Machine-learning estimates, not calculations

w-aluminum nitride, complex of a Mn-on-Al substitution and a Te-on-N substitution (Mn_Al–Te_N) / ML-estimated hybrid DFT (HSE06) (remark: shallow levels aren't counted) / triple donor level (+3/+2) below E_c 5.37 eV